# Neural-network predictions for real and hypothetical materials

With ML-DFT-r2SCAN, we obtain for CuAs$_2$ [Pa-3] a shear modulus μ of 40.1 GPa. Calculations on a K$_6$NbGeH$_{18}$Ir$_5$(301) slab [P2$_1$] (from the bulk band edges) with ML-DFT-HSE06 yield an E$_{vac}$ − E$_{VBM}$ of 3.73 eV. Calculations on Pd$_2$Tl$_2$O$_7$ [Fd-3m] with ML-DFT-r2SCAN yield a static ε$_r$ of 18.3. Calculations on a CsKMgAl$_3$Cl$_{13}$(001) slab [Pnma] with ML-DFT-r2SCAN yield an E$_{vac}$ − E$_{VBM}$ of 7.90 eV. With ML-HSE06 + spin-orbit coupling, we obtain for the Ge/Al$_{0.6875}$In$_{0.3125}$P interface, strained to AlAs (001) (remark: this method failed a lab check) a VBO (Ge − In$_{0.3125}$Al$_{0.6875}$P) of 1.37 eV. With ML-DFT-PBEsol, we obtain for Ti$_2$VGa [Fm-3m] a formation energy per atom of -0.23 eV/atom. With ML-DFT-r2SCAN, we obtain for a dilute Ga impurity in 3C-metallic silver a solution energy relative to the elemental solute of -0.03 eV. With ML-r2SCAN with HSE06's shift, we obtain for amorphous Ge48Pb20Si18Hf14 oxynitride with 23% N (remark: a learned potential made the glass; this method failed a lab check) an estimated Tauc gap of 3.78 eV. With ML-r2SCAN+rVV10, we obtain for amorphous Te89Zr11 oxide (remark: a learned potential made the glass) a gravimetric density of 5.49 g/cm³. With ML-r2SCAN+rVV10 with HSE06 band edges, we obtain for substitutional Si on the Ga site in AgMg$_2$GaTe$_4$ [I-42m] (remark: further charges may be stable) a transition level ε(0/+1) measured from the VBM of 1.64 eV. With ML-r2SCANh, we obtain for Y$_{16}$Te$_3$C$_8$SeS$_4$ [P-6m2] an ε$_∞$ of 9.0. Calculations on Ba$_2$ScAgP$_2$O$_8$ [Cm] with ML-DFT-HSE06 yield an ε$_∞$ of 3.27. Calculations on a Ba$_3$CdSb$_2$O$_9$(001) slab [C2/c] (from the bulk band edges) with ML-DFT-HSE06 yield an E$_{vac}$ − E$_{VBM}$ of 5.83 eV. Calculations on a Pb(111) coating on thortveitite-structured Sc$_2$Si$_2$O$_7$(110) with ML-r2SCAN+rVV10 (remark: this method failed a lab check) yield a work of separation W$_{sep}$ of 0.35 J/m². With ML-r2SCAN+rVV10, we obtain for glassy As$_{64}$Sb$_{17}$Se$_{19}$ (remark: a learned potential made the glass) a Young's modulus E of 26.8 GPa. With ML-HSE06 + spin-orbit coupling, we obtain for the In$_{0.0625}$Al$_{0.875}$Ga$_{0.0625}$N/In$_{0.3125}$Al$_{0.375}$Ga$_{0.3125}$N interface, strained to Al$_{0.625}$Ga$_{0.375}$N (10−10) (remark: this method failed a lab check) a VBO (In$_{0.0625}$Al$_{0.875}$Ga$_{0.0625}$N − In$_{0.3125}$Al$_{0.375}$Ga$_{0.3125}$N) of -0.76 eV. With ML-r2SCAN, quasi-harmonic to first order, we obtain for Ca$_4$Ta$_6$O$_{19}$ [I23] a mean linear thermal expansion coefficient at 300 K from r2SCAN of 7.7 ppm/K. Calculations on a dilute Ti solute in In [I4/mmm] with ML-DFT-r2SCAN yield a solution energy relative to the elemental solute of 0.28 eV. With ML-r2SCAN on a learned potential's paths, we obtain for $\mathrm{Au_{i}}$ migration in Y$_2$AuSn [Fm-3m] (path: the easiest) a migration energy of 0.45 eV. Calculations on Ge/Al0.6875Ga0.3125As on GaAs(001) with ML-HSE06 + spin-orbit coupling (remark: this method failed a lab check) yield a VBO (Ge − Al$_{0.6875}$Ga$_{0.3125}$As) of 1.02 eV. With ML-DFT-r2SCAN, we obtain for MgTa on amorphous Al2O3 (remark: a learned potential made the glass; this method failed a lab check) a Φ$_m$,eff of 3.40 eV. With ML-r2SCAN+U, we obtain for Ac2ScAlO6 [R-3] an effective mass of holes of 1.84 m_e. Calculations on the (001) surface of Pd5Zn6 [Immm] with ML-DFT-r2SCAN yield a surface energy σ of 1.26 J/m². Calculations on BP(110)/BaBiO$_3$(111) with ML-r2SCAN+rVV10 (remark: this method failed a lab check) yield a work of separation W$_{sep}$ of 2.29 J/m². Calculations on AlInGa2S6 [Cc] with ML-DFT-r2SCAN yield a CBM effective mass of 0.37 m_e. Calculations on CuCd$_2$AlTe$_4$ [I-4] with ML-r2SCAN+rVV10 yield a CBM effective mass of 0.118 m_e. Calculations on an ordered Hg$_{0.75}$Mg$_{0.25}$S(102) slab [I-42m] (from the bulk band edges) with ML-DFT-HSE06 yield an E$_{vac}$ − E$_{VBM}$ of 6.47 eV. Calculations on glassy Ge$_{39}$Si$_6$Te$_{44}$Se$_{11}$ with ML-DFT-HSE06 (remark: a learned potential made the glass) yield an estimated E$_{gap}$ (excl. tail states) of 1.39 eV. With ML-r2SCAN+rVV10 with HSE06 band edges, we obtain for P6422 TaSi2(0001) on P42/mnm GeO2(110) (remark: this method failed a lab check) a barrier height Φ$_{Bn}$ of 0.36 eV. Calculations on a native vanadium interstitial in Ca$_2$VN$_3$ [Cmc2$_1$] (under the most favorable growth conditions for the defect) with ML-r2SCAN with HSE06 band edges (remark: further charges may be stable) yield a formation energy ΔE$_f$ with the Fermi level at the center of the bandgap of 2.14 eV. With ML-RPBE, we obtain for a Tb$_2$Ti$_2$Zn(010) slab [Cmmm] an oxygen adsorption energy calculated with the RPBE functional of -2.98 eV. With an ML model of the study of adsorption in HSE06 (starting from r2SCAN's structures), we obtain for the (102) surface of Cu3Bi2N3 [I4/mcm] a HSE06 adsorption energy of H of -0.60 eV.